Surrogate-model predictions

Ta(110)/SiO2(100) (I-42d) interface
functional: surrogate r2SCAN+rVV10
remark: this method failed a lab check: work of separation
work of separation: 2.75 J/m²

GdInO3(10-10)/ScPtSb(100) interface
functional: surrogate r2SCAN+rVV10
work of separation: 1.86 J/m²

Pm-3m LaPd3(111) on Fm-3m HfB12(111)
functional: surrogate r2SCAN+rVV10
work of separation: 3.38 J/m²

P63/mmc Nb2AlC(0001) on P-6m2 WC(10-11)
functional: surrogate r2SCAN+rVV10
work of separation: 5.46 J/m²